| crystal | space group | case | theory | remark | result |
|---|---|---|---|---|---|
| ZnTiO₃ | #161 | Al_{Ti} | an ML model of the study of a defect (r2SCAN, against HSE06's band edges, with one trapped carrier's self-interaction removed) | further charges may be stable | defect's formation energy in mid-gap, under the growth that favours it 0.29 eV |
| SrHfₓGe₁₋ₓO₃ (x = 0.25)/LaScO₃ heterostructure, coherently strained to (001)-oriented LaScO₃ | - | - | an ML model of a dielectric-dependent hybrid with spin–orbit coupling | this method failed a lab check | hole barrier from the first layer into the second 0.11 eV |